Surrogate-model predictions

crystal  functional  remark  result
MgAl2Se4(0001) (R-3m)/Sr3SiO(100) (Pnma) interface  ML-estimated r2SCAN+rVV10  -  work of separation per unit area 0.46 J/m2
SrMg(110) (Pm-3m)/pentatungsten trisilicide (110) (I4/mcm) interface  ML-estimated r2SCAN+rVV10  -  work of separation per unit area 2.3 J/m2
P-3m1 Sc2C(01-11) on I41/a CaMoO4(101)  ML-estimated r2SCAN+rVV10  this method failed a lab check: work of separation  work of separation per unit area 1.6 J/m2
Be(0001) on YTaO4(−111) (M′-fergusonite structure)  ML-estimated r2SCAN+rVV10  this method failed a lab check: a work of adhesion's change between two substrates  interface separation energy 0.94 J/m2